Learned estimates of DFT results for possibly hypothetical materials (not simulated directly):

* Cu2InGaS4 (space group I-4): ML-r2SCAN electron effective mass m* 0.153 mₑ
* Rb2Si4O9 (space group P31m), V_Si: ML-HSE06 (remark: further charges may be stable) (0/−) CTL above the VBM 2.24 eV
* LaIr5–Si(001) interface, with Ca segregated at the interface: ML-r2SCAN with HSE06 band edges (remark: this method failed a lab check) Schottky barrier Φn 0.43 eV
* LiSc3Zn4 (space group I4/mmm), (112) slab: ML-r2SCAN work function φ 3.48 eV